1. amorphous Mg0.59Si0.41O1.21N0.13: ML-r2SCAN with HSE06's shift (remark: a learned potential made the glass; this method failed a lab check) estimated optical band gap (Tauc) 5.2 eV
2. amorphous Ba63Si37 oxynitride with 54% N: ML-r2SCAN with HSE06's shift (remark: a learned potential made the glass; this method failed a lab check) estimated optical band gap (Tauc) 2.9 eV